{"compound": "Y12CrPt3Se3S8", "space_group": "P-6m2", "method": "ML-r²SCAN", "unscreened Drude plasma energy [eV]": 2.2}
{"compound": "BaMgCu2Ga2", "space_group": "P-3m1, no. 164", "method": "ML-r²SCAN", "unscreened Drude plasma energy [eV]": 4.9}